Estimated by a model fitted to DFT

compound	functional	remark	work of separation [J/m2]
tetragonal tantalum arsenide (001)/zircon-type terbium arsenate (110) interface	ML-r²SCAN+rVV10	this method failed a lab check: work of separation	2